Gd3Zr2Ge4 in C2/m; ML-r2SCAN; mean interband ε2 from 800 to 2500 nm 25.2
NiRu5Si2Zr2 in P4/mbm; ML-r2SCAN; mean interband ε2 from 800 to 2500 nm 30.1
BIrNi2Y in P4/mmm; ML-r2SCAN; mean interband ε2 from 800 to 2500 nm 22.4
Ag5S4Sr in Immm; ML-r2SCAN; mean interband ε2 from 800 to 2500 nm 3.8
AgRh5Zn6 in Cmmm; ML-r2SCAN; mean interband ε2 from 800 to 2500 nm 23.0
In2Ni4Sb3Zn in P-4m2; ML-r2SCAN; mean interband ε2 from 800 to 2500 nm 27.7
Nb2RuGe in P21/m; ML-r2SCAN; mean interband ε2 from 800 to 2500 nm 39.3
Al3C4Ce9Zr3 in Pm-3m; ML-r2SCAN; mean interband ε2 from 800 to 2500 nm 31.5
LaMo4Zr in F-43m; ML-r2SCAN; mean interband ε2 from 800 to 2500 nm 58.4
Cu8La3 in Immm; ML-r2SCAN; mean interband ε2 from 800 to 2500 nm 48.8
BaCu5SnPd8 in Fddd; ML-r2SCAN; mean interband ε2 from 800 to 2500 nm 37.8
Pt2In3Au2 in C2/m; ML-r2SCAN; mean interband ε2 from 800 to 2500 nm 40.5